Surrogate-model predictions

ML-r2SCAN+rVV10 run on Be(0001) on N-ended TaN(0001) (tungsten carbide structure) (remark: this method has passed no lab check, and failed one on pairs that react) finished: W_sep = 4.31 J/m^2
ML-r2SCAN+rVV10 run on Ti3Se4(10-10) (P63/m) covered by Ta(110) (Im-3m) finished: W_sep = 2.19 J/m^2
ML-r2SCAN+rVV10 run on Pt3Si(11-1) (C2/m) covered by PaAs(100) (Fm-3m) finished: W_sep = 2.88 J/m^2
ML-r2SCAN+rVV10 run on GaGeTe(0001) (R-3m) covered by SrSiO3(11-1) (C2/c) finished: W_sep = 0.25 J/m^2
ML-r2SCAN+rVV10 run on Cr2AlC(0001) (P63/mmc) covered by Pd3Sn(111) (Pm-3m) finished: W_sep = 4.29 J/m^2
ML-r2SCAN+rVV10 run on P21/c La2Si2O7(001) on C2/m MgMoO4(110) finished: W_sep = 0.75 J/m^2
ML-r2SCAN+rVV10 run on P63/mmc NiSb(10-11) on Fm-3m YSb(100) finished: W_sep = 1.58 J/m^2
ML-r2SCAN+rVV10 run on Fm-3m Pt(111) on C2/c SrGa4O7(100) (remark: this method failed a lab check: work of separation) finished: W_sep = 2.09 J/m^2
ML-r2SCAN+rVV10 run on RuB2(110) (Pmmn) covered by FeNi3(110) (Pm-3m) finished: W_sep = 3.92 J/m^2
ML-r2SCAN+rVV10 run on Sr(10-10) (P63/mmc) covered by YSi(111) (Cmcm) finished: W_sep = 1.18 J/m^2
ML-r2SCAN+rVV10 run on CoGa3(100) (P42/mnm) covered by TiO(20-1) (C2/m) finished: W_sep = 2.31 J/m^2
ML-r2SCAN+rVV10 run on LiGaO2(100)/CuPd(110) interface (remark: this method failed a lab check: a work of adhesion's change between two substrates) finished: W_sep = 1.74 J/m^2
ML-r2SCAN+rVV10 run on PtIn2(111) (Fm-3m) covered by ZrMo2(111) (Fd-3m) finished: W_sep = 3.11 J/m^2
ML-r2SCAN+rVV10 run on BiF3(010) (Pnma) covered by Hf2S(10-12) (P63/mmc) (remark: this method failed a lab check: work of separation) finished: W_sep = 2.61 J/m^2
ML-r2SCAN+rVV10 run on LaInO3(100)/CuPd(110) interface (remark: this method failed a lab check: a work of adhesion's change between two substrates) finished: W_sep = 1.49 J/m^2
ML-r2SCAN+rVV10 run on Ru(10-10) (P63/mmc) covered by NbP(103) (I41md) finished: W_sep = 4.28 J/m^2